However they are worded, all statements below give machine-learned estimates of the named method's results, not calculations or measurements. Some random noise has been added.

The ML-predicted r2SCAN+rVV10 result for the relaxed film-substrate work of separation of TiN(001) bonded to Al-terminated 211 MAX-type Ti2AlC(0001) with a sheet density of 4.1e14 Cl atoms per cm² in between (remark: this method has passed no lab check, and failed one on pairs that react) is 0.7 J m⁻².
Within the ML-predicted hybrid DFT (HSE06) approximation, the binding energy of the complex (isolated defects minus complex) for neutral pair from neutral constituents for the Pt_Si-La_Si complex in Si takes the value 1.8 eV.
We consider TiN(001) deposited over F impurities at 7.5e14 cm⁻² on C-terminated ζ-Fe2N-type W2C(110) (remark: this method has passed no lab check, and failed one on pairs that react), for which the ML-predicted r2SCAN+rVV10 relaxed work of separation (cost per unit area of detaching the film, with the impurity on the more favourable face) is 1.4 J m⁻².
For a complex of vanadium substituting for Si and Br substituting for N in beta-trisilicon tetranitride, we find the ML-predicted hybrid DFT (HSE06) pair binding energy (neutral defects, energy released on pairing) to be about 2.3 eV.
As for Ag(111) on TaN(001) (rock salt type) with an amount of C equivalent to 0.81 ML where the two meet (remark: not checked against measurements), the work of separation after relaxation with ML-predicted DFT (r2SCAN) comes out at about 1.31 J m⁻².
As for Ce(111) on rock salt-type ZrC(001) with C at an areal density of 4.5 nm^-2 where the two meet (remark: this method has passed no lab check, and failed one on pairs that react), the relaxed work of separation (cost per unit area of detaching the film, with the impurity on the more favourable face) with ML-predicted r2SCAN+rVV10 comes out at about 2.4 J m⁻².
The segregation energy (final minus initial energy as the dopant leaves the semiconductor interior for the best interface site) that ML-predicted DFT (r2SCAN) assigns to the Ru interstitial at the interface that Si(001) forms with Au (remark: an idealized interface) is -0.6 eV.
